Output of a DFT surrogate for real and hypothetical materials (not first-principles results)

ScIn<sub>3</sub>(111) surface (Pm-3m) by ML-r2SCAN => E<sub>ads</sub> of CH<sub>3</sub> (r2SCAN) 0.7 eV
MgThAs<sub>2</sub>(10-14) surface (R-3m) by ML-r2SCAN => E<sub>ads</sub> of COOH (r2SCAN) -0.6 eV
Hf<sub>4</sub>Ni<sub>15</sub>Al(101) surface (P4/mmm) by an ML model of the study of adsorption in HSE06+D4 (starting from r2SCAN's structures) => F adsorption energy (HSE06+D4) -2.0 eV
Al5As3Te3 (Pmm2), (111) surface by an ML model of the study of adsorption in HSE06+D4 (starting from r2SCAN's structures) => CO adsorption energy (HSE06+D4) -0.8 eV
Fe<sub>2</sub>ScSb(311) surface (Fm-3m) by ML-r2SCAN => r2SCAN-calculated oxygen adsorption energy ΔE_O -2.4 eV
Tc<sub>2</sub>CuIn<sub>8</sub>(110) surface (P4/mmm) by ML-r2SCAN => E<sub>ads</sub> of CO (r2SCAN) -2.0 eV
Rh<sub>3</sub>Ir<sub>5</sub>(221) surface (Cmmm) by ML-RPBE => ΔE_CH<sub>3</sub>* (RPBE) 0.7 eV
Ta<sub>3</sub>V<sub>3</sub>B<sub>4</sub>(201) surface (P4/mbm) by an ML model of the study of adsorption in HSE06 (starting from r2SCAN's structures) => E<sub>ads</sub>(H) from HSE06 -1.3 eV
tantalum digermanide(0001) surface (P6<sub>2</sub>22) by an ML model of the study of adsorption in HSE06 (starting from r2SCAN's structures) => E<sub>ads</sub>(H) from HSE06 -0.3 eV
TlAuSn (Pnma), (001) surface by an ML model of the study of adsorption in HSE06 (starting from r2SCAN's structures) => E<sub>ads</sub>(H) from HSE06 0.3 eV
LiAsTe2 (R-3), (01-12) surface by an ML model of the study of adsorption in HSE06 (starting from r2SCAN's structures) => E<sub>ads</sub>(S) from HSE06 0.4 eV
Fe<sub>6</sub>Ga<sub>2</sub>B(30-32) surface (P-62m) by ML-r2SCAN => E<sub>ads</sub> of NH<sub>3</sub> (r2SCAN) -1.0 eV
BaNi3O4 (Cmmm), (001) surface by ML-r2SCAN => r2SCAN-calculated hydrogen adsorption energy ΔE_H -0.1 eV
CeLa5Ni (Cmcm), (130) surface by an ML model of the study of adsorption in HSE06+D4 (starting from r2SCAN's structures) => OH adsorption energy (HSE06+D4) -2.5 eV
Tm3GeC (Cmcm), (041) surface by ML-RPBE => H adsorption energy (RPBE) -1.0 eV
Fe<sub>2</sub>Rh<sub>2</sub>Al(01-15) surface (R-3m) by an ML model of the study of adsorption in HSE06 (starting from r2SCAN's structures) => energy of adsorption of CO from the Heyd–Scuseria–Ernzerhof (HSE06) functional -1.8 eV
Ta<sub>4</sub>Pt<sub>3</sub>Te<sub>6</sub>Se<sub>8</sub>(11-20) surface (P-3) by ML-r2SCAN => E<sub>ads</sub> of CO (r2SCAN) -1.2 eV
VPt<sub>3</sub>Al<sub>2</sub>(0001) surface (P-3m1) by an ML model of the study of adsorption in HSE06 (starting from r2SCAN's structures) => energy of adsorption of CO from the Heyd–Scuseria–Ernzerhof (HSE06) functional -0.9 eV
TiSn2 (Fddd), (131) surface by an ML model of the study of adsorption in HSE06 (starting from r2SCAN's structures) => energy of adsorption of CO from the Heyd–Scuseria–Ernzerhof (HSE06) functional -1.5 eV
Ho<sub>2</sub>ZrRu<sub>2</sub>Si<sub>3</sub>(112) surface (Cmcm) by ML-RPBE => H adsorption energy (RPBE) -0.9 eV
La<sub>3</sub>InGa<sub>4</sub>CuPd<sub>5</sub>(21-2) surface (P2/m) by ML-r2SCAN => r2SCAN-calculated oxygen adsorption energy ΔE_O -1.7 eV
ScZrGeTe(11-20) surface (R3m) by ML-RPBE => H adsorption energy (RPBE) -0.4 eV
Ti<sub>2</sub>Cu<sub>2</sub>Sn(110) surface (P4<sub>2</sub>/mnm) by ML-RPBE => O adsorption energy (RPBE) -2.2 eV
hafnium diantimonide(001) surface (P4/nmm) by ML-RPBE => ΔE_CH<sub>3</sub>* (RPBE) 0.8 eV